Surrogate-model predictions

When Pna21 CdP2(110)/Fm-3m CeO2(110) is calculated with ML-r2SCAN+rVV10, the work of separation is 0.9 J/m².

We ran ML-r2SCAN+rVV10 on I4/mmm Pt2Si(100) on P6/mmm AlB2(0001) and found that its work of separation is 3.53 J/m².

We ran ML-r2SCAN+rVV10 on Pm-3m HfIr3(110) on P6/mmm FeSn(20-21) and found that its work of separation is 3.52 J/m².

When P2/c YTaO4(010)/C2/c LaNbO4(22-1) is calculated with ML-r2SCAN+rVV10, the work of separation is 1.53 J/m².

When Im-3m Na(100) on F-43m Li2AgSb(100) is calculated with ML-r2SCAN+rVV10 (remark: this method failed a lab check: work of separation), the work of separation is 0.71 J/m².

We ran ML-r2SCAN+rVV10 on P-3m1 Sb2Te(0001) on P42/n Ag4SiO4(101) (remark: this method failed a lab check: work of separation) and found that its work of separation is 0.95 J/m².

When C2/m MgV2O6(001)/R-3c AlF3(10-14) is calculated with ML-r2SCAN+rVV10, the work of separation is 0.76 J/m².

When I4/mmm Ba2ZrS4(001)/P43212 Y2Ge2O7(001) is calculated with ML-r2SCAN+rVV10, the work of separation is 0.81 J/m².

When Fd-3m Si(110)/P-4m2 Ga2AsP(001) [zincblende (100)] is calculated with ML-r2SCAN+rVV10, the work of separation is 1.92 J/m².

We ran ML-r2SCAN+rVV10 on P4/mmm Sr2Nb5O9(001)/I4/m Ga2Te5(121) (remark: this method failed a lab check: work of separation) and found that its work of separation is 1.13 J/m².

We ran ML-r2SCAN+rVV10 on Imm2 Cu2GeTe3(010)/R-3m SrNiF6(11-20) (remark: this method failed a lab check: work of separation) and found that its work of separation is 0.59 J/m².

When Ta(110) on W2C(101) (ζ-Fe2N structure) is calculated with ML-r2SCAN+rVV10 (remark: this method has passed no lab check, and failed one on pairs that react), the work of separation is 5.06 J/m².

We ran ML-r2SCAN+rVV10 on Cmcm TlI(111) on I-42d CuGaSe2(110) and found that its work of separation is 0.29 J/m².

When P42/nmc HfO2(100)/P21 HfZrO4(001) [ferroelectric hafnia (100)] is calculated with ML-r2SCAN+rVV10, the work of separation is 2.2 J/m².

When P-1 Mg2V2O7(010)/P63mc KSnAs(10-10) is calculated with ML-r2SCAN+rVV10, the work of separation is 0.65 J/m².

We ran ML-r2SCAN+rVV10 on P-6m2 ZrTe(11-20)/Pnnm OsP2(010) (remark: this method failed a lab check: work of separation) and found that its work of separation is 1.93 J/m².

When Fd-3m C(100)/I-42m Cu2HgSiTe4(110) is calculated with ML-r2SCAN+rVV10, the work of separation is 1.58 J/m².

When I41/amd Sn(100)/Fm-3m Cs2GeF6(110) is calculated with ML-r2SCAN+rVV10 (remark: this method failed a lab check: work of separation), the work of separation is 0.34 J/m².

We ran ML-r2SCAN+rVV10 on I4/mmm Pt2Si(112) on Pnma Cr3C2(101) and found that its work of separation is 3.49 J/m².

We ran ML-r2SCAN+rVV10 on P-62m TaN(10-11)/P2/c Lu2WO6(001) (remark: this method failed a lab check: work of separation) and found that its work of separation is 2.46 J/m².

We ran ML-r2SCAN+rVV10 on Ga(010) on a NaTaO3(001) substrate (remark: this method failed a lab check: a work of adhesion's change between two substrates) and found that its work of separation is 0.77 J/m².

We ran ML-r2SCAN+rVV10 on R-3 ZnSnF6(01-12) on R-3 MgPdF6(01-12) and found that its work of separation is 1.07 J/m².

We ran ML-r2SCAN+rVV10 on P-6m2 MoP(0001)/F-43m ZnTe(111)A (remark: this method failed a lab check: work of separation) and found that its work of separation is 2.32 J/m².

We ran ML-r2SCAN+rVV10 on P63/mmc AuSn(10-10)/R-3m Ca2AsI(0001) (remark: this method failed a lab check: work of separation) and found that its work of separation is 0.23 J/m².

When Pm-3m MgAu(100)/I41md NbP(103) is calculated with ML-r2SCAN+rVV10, the work of separation is 2.21 J/m².

We ran ML-r2SCAN+rVV10 on Zn(0001) on a CdF2(110) substrate (remark: this method failed a lab check: a work of adhesion's change between two substrates) and found that its work of separation is 0.88 J/m².

We ran ML-r2SCAN+rVV10 on P63/mmc Nb4AlC3(0001)/P4/mmm MnPt(101) and found that its work of separation is 4.23 J/m².

We ran ML-r2SCAN+rVV10 on Fm-3m Pt(110)/I-42m Ag2BaGeS4(100) (remark: this method failed a lab check: work of separation) and found that its work of separation is 1.67 J/m².

We ran ML-r2SCAN+rVV10 on Ca(111) on YSi(111) (CrB structure) (remark: this method has passed no lab check, and failed one on pairs that react) and found that its work of separation is 1.44 J/m².

When P21/c As2Se3(010)/Pbcn CaB2O4(001) is calculated with ML-r2SCAN+rVV10, the work of separation is 0.27 J/m².

We ran ML-r2SCAN+rVV10 on Pm-3m LaMg(111) on P6/mmm BaAg5(0001) and found that its work of separation is 2.27 J/m².

When Pm-3m TiRe(111)/R-3m Bi2Te3(0001) is calculated with ML-r2SCAN+rVV10 (remark: this method failed a lab check: work of separation), the work of separation is 2.63 J/m².